Surrogate-model predictions

Q: What does estimated r²SCAN+rVV10 give for Fm-3m ScB12(100) on Fm-3m LaBi(100)?
A: The work of separation is 1.6 J/m².

Q: What does estimated r²SCAN+rVV10 give for Li₂Te (110) covered by BaSe (100)?
A: The work of separation is 0.4 J/m².

Q: What does estimated r²SCAN+rVV10 give for Hf(0001) on YB2(10−11) (aluminium diboride structure) (remark: this method has passed no lab check, and failed one on pairs that react)?
A: The work of separation is 3.1 J/m².

Q: What does estimated r²SCAN+rVV10 give for P4/nmm LaSF(001) on C2/c V2Se9(110)?
A: The work of separation is 0.4 J/m².

Task: estimate the estimated r²SCAN+rVV10 result for TlBiTe₂ (10-14) covered by V (110) (remark: this method failed a lab check: work of separation).
Answer: work of separation 2.5 J/m²

Q: What does estimated r²SCAN+rVV10 give for Bi₂GeO₅ (100) covered by V (110) (remark: this method failed a lab check: work of separation)?
A: The work of separation is 4.6 J/m².

Task: estimate the estimated r²SCAN+rVV10 result for InGaSb₂ (100) [zincblende (110)] covered by Cu₃TaSe₄ (110).
Answer: work of separation 0.6 J/m²

Task: estimate the estimated r²SCAN+rVV10 result for Ta₂B (001) covered by RuAl (100).
Answer: work of separation 7 J/m²

Task: estimate the estimated r²SCAN+rVV10 result for AgAlTe₂ (101) covered by NbRu (101) (remark: this method failed a lab check: work of separation).
Answer: work of separation 2.1 J/m²

Task: estimate the estimated r²SCAN+rVV10 result for Lu (0001) covered by LaCd (111).
Answer: work of separation 2.2 J/m²

Task: estimate the estimated r²SCAN+rVV10 result for ThNiSn (110) covered by LuIr₂ (111) (remark: this method failed a lab check: work of separation).
Answer: work of separation 3.5 J/m²

Task: estimate the estimated r²SCAN+rVV10 result for CoAl(110) on LaPO4(001) (monazite structure) (remark: this method failed a lab check: a work of adhesion's change between two substrates).
Answer: work of separation 0.9 J/m²

Q: What does estimated r²SCAN+rVV10 give for P63/mcm Zr5Al3C(10-10) on Pnma Sb2Se3(101) (remark: this method failed a lab check: work of separation)?
A: The work of separation is 2.2 J/m².

Task: estimate the estimated r²SCAN+rVV10 result for Ni₃Sn₄ (100) covered by TaC (100).
Answer: work of separation 2.7 J/m²

Q: What does estimated r²SCAN+rVV10 give for SrHfO₃ (010) covered by HfTe₃ (001) (remark: this method failed a lab check: work of separation)?
A: The work of separation is 0.6 J/m².

Q: What does estimated r²SCAN+rVV10 give for P3121 BaZnO2(01-12) on I4/mmm Ba2ZrO4(001)?
A: The work of separation is 0.8 J/m².

Task: estimate the estimated r²SCAN+rVV10 result for Tm (0001) covered by NiSi (111).
Answer: work of separation 3.9 J/m²

Q: What does estimated r²SCAN+rVV10 give for Nb(110) on Nb2O5(100) (B-type pentoxide structure) (remark: this method failed a lab check: a work of adhesion's change between two substrates)?
A: The work of separation is 3 J/m².

Q: What does estimated r²SCAN+rVV10 give for Rb₂PtS₂ (001) covered by TaC (100) (remark: this method failed a lab check: work of separation)?
A: The work of separation is 0.4 J/m².

Q: What does estimated r²SCAN+rVV10 give for ZrRh₃ (111) covered by NbRh₃ (111)?
A: The work of separation is 5.5 J/m².

Q: What does estimated r²SCAN+rVV10 give for AlP (110) covered by Rh (100) (remark: this method failed a lab check: work of separation)?
A: The work of separation is 3.7 J/m².

Q: What does estimated r²SCAN+rVV10 give for InSb (110) covered by SnO₂ (100)?
A: The work of separation is 0.9 J/m².

Task: estimate the estimated r²SCAN+rVV10 result for cubic GeTe (100) covered by Cu₃Ge (001) (remark: this method failed a lab check: work of separation).
Answer: work of separation 1.3 J/m²

Task: estimate the estimated r²SCAN+rVV10 result for YbIn (111) covered by hexagonal C (0001).
Answer: work of separation 0.8 J/m²

Q: What does estimated r²SCAN+rVV10 give for NaF (100) covered by MnF₂ (100)?
A: The work of separation is 0.5 J/m².

Q: What does estimated r²SCAN+rVV10 give for Pm-3m NbRh3(100) on Cmcm TiSi2(010)?
A: The work of separation is 4.8 J/m².

Q: What does estimated r²SCAN+rVV10 give for P4/mbm Mo3B2(100) on Pmc21 ScAlN2(100) [wurtzite (11-20)] (remark: this method failed a lab check: work of separation)?
A: The work of separation is 2.8 J/m².

Q: What does estimated r²SCAN+rVV10 give for ZrNi₃ (0001) covered by Ti₂O (0001)?
A: The work of separation is 4.7 J/m².

Q: What does estimated r²SCAN+rVV10 give for TaNi₃ (100) covered by YZn (111)?
A: The work of separation is 3.4 J/m².

Task: estimate the estimated r²SCAN+rVV10 result for P-6m2 WN(10-10) on P63/mmc Ti3Al(20-21).
Answer: work of separation 4.3 J/m²

Q: What does estimated r²SCAN+rVV10 give for ZnTe (100) covered by PtGe₂ (010) (remark: this method failed a lab check: work of separation)?
A: The work of separation is 0.7 J/m².

Task: estimate the estimated r²SCAN+rVV10 result for Pt₂B (0001) covered by Ta₆S (100).
Answer: work of separation 4 J/m²